Learned estimates of DFT results for known or invented materials (not simulated directly):

Task: estimate the ML-HSE06 result for N on O's site in Mg3Al14O24 in Cm (remark: further charges may be stable).
Answer: transition level above valence band (0/-1) 1.58 eV

Q: What does ML-r2SCAN give for an isolated Bi impurity in Zr in P6₃/mmc?
A: The heat of solution from its element is -0.94 eV.

Task: estimate the ML-r2SCAN result for BiSbSiO₆ in P312.
Answer: formation energy -1.97 eV/atom

Q: What does ML-r2SCAN+rVV10 give for the Os(0001)/matlockite-type LaOCl(001) interface (remark: this method failed a lab check)?
A: The work of separation is 0.56 J/m².

Task: estimate the ML-HSE06 result for ordered Sr₀.₅Ca₀.₅BeSe₂ in P1̄.
Answer: estimated band gap 3.10 eV

Task: estimate the ML-HSE06 result for CaTiO₃ in Cmcm.
Answer: estimated band gap 3.60 eV

Task: estimate the ML-HSE06 result for Sr₆TaO₈ in Fm3̄m.
Answer: estimated band gap 0.13 eV

Task: estimate the ML-r2SCAN+rVV10 result for bilayer MgIn2Se4 (remark: this method failed a lab check).
Answer: work of separation 0.256 J/m²

Task: estimate the ML-r2SCAN+rVV10 with HSE06 band edges result for a film of tetragonal BaHI(001) on RbZr(112) [Immm], lattice match 2.
Answer: valence offset (film less substrate) -2.80 eV

Q: What does ML-r2SCAN with hybrid band edges give for the B₀.₉Al₀.₁O₁.₅/1L-MoTe₂ interface (remark: a learned potential made the glass; this method failed a lab check)?
A: The electron barrier is 2.89 eV.

Q: What does ML-r2SCAN and r2SCAN+rVV10 give for Ba₃P₄ in Fdd2?
A: The static dielectric constant is 16.4.

Q: What does ML-r2SCAN with HSE06 band edges give for a Li-on-Zn substitution (LiZn) in Y₂ZnTe₄ in Pnma (remark: further charges may be stable)?
A: The transition level above valence band (0/-1) is 0.01 eV.

Q: What does ML-r2SCAN give for HfCoNi in Imma?
A: The resistivity at 300 K is 35.7 μΩ cm.

Q: What does ML-r2SCAN with HSE06 band edges give for V3B2 on SiGe(001) (remark: this method failed a lab check)?
A: The electron barrier is 0.62 eV.

Q: What does an ML model of a learned potential give for amorphous Y₀.₄₉Mg₀.₂₈Si₀.₂₃O₁.₄₇₅?
A: The density is 4.15 g/cm³.

Task: estimate the ML-r2SCAN+U result for the (112) surface of Sr2Sc2O5 in Immm.
Answer: ionization potential 4.77 eV

Task: estimate the ML-r2SCAN+rVV10 result for cubic CoGa(110) on pyrochlore Ca₂Ta₂O₇(110) (remark: this method failed a lab check).
Answer: work of separation 0.68 J/m²

Q: What does ML-r2SCAN+rVV10 give for bilayer CuTe2I (remark: this method failed a lab check)?
A: The work of separation is 0.301 J/m².

Task: estimate the ML-r2SCAN result for Hg₄Ti₈N₇ in P3̄m1.
Answer: estimated band gap 0.00 eV

Task: estimate the ML-r2SCAN result for RaCe₂MnTe₅ in I4/mcm.
Answer: electron effective mass 1.46 m_e

Task: estimate the ML-r2SCAN+rVV10 with HSE06 band edges result for Mn on Sc's site in Ba3ScBi3 in P21/c (remark: further charges may be stable).
Answer: transition level above valence band (0/-1) 0.51 eV

Task: estimate the ML-r2SCAN result for the (112̄2) facet of ThRu₃Se₄S₄ in P31m.
Answer: surface energy 0.82 J/m2

Q: What does ML-r2SCAN give for a neutral Bi vacancy defect (VBi) in BaAlBi in P6̄m2 (μ_Bi at the Bi-rich limit)?
A: The formation energy is 2.46 eV.

Q: What does ML-r2SCAN, quasi-harmonic to first order give for Nb3Sn in Pm-3n?
A: The mean linear thermal expansion at 300 K by r2SCAN is 7.6 10⁻⁶/K.

Q: What does ML-r2SCAN+rVV10 give for the (110) facet of ordered CuAlS₀.₅Se₁.₅ in C2?
A: The surface energy is 0.64 J/m2.

Q: What does ML-r2SCAN give for ordered BaTe₀.₅Se₀.₅S₃ in C2/m (300 K)?
A: The isotopically pure lattice thermal conductivity is 0.82 W/(m K).

Task: estimate the ML-r2SCAN+U+rVV10 result for the (310) facet of CdFe₂O₄ in Fd3̄m.
Answer: ionization potential 5.41 eV

Q: What does ML-r2SCAN give for the (01-11) surface of PdAuTl2 in P-3m1?
A: The adsorption energy of O by r2SCAN is 1.70 eV.

Q: What does ML-r2SCAN give for Be in the Al matrix (T = 850 K)?
A: The free energy of segregation to grain boundaries is -0.37 eV.

Q: What does ML-RPBE give for the (0001) facet of Sn₄Sb in R3̄m?
A: The adsorption energy of CO by RPBE is -0.03 eV.

Q: What does ML-r2SCAN+rVV10 give for C₈H₅NiS₅ in P2₁?
A: The estimated band gap is 0.25 eV.

Q: What does ML-r2SCAN give for the (01-15) surface of Yb(OH)3 in R-3 (from the bulk band edges)?
A: The ionization potential is 5.78 eV.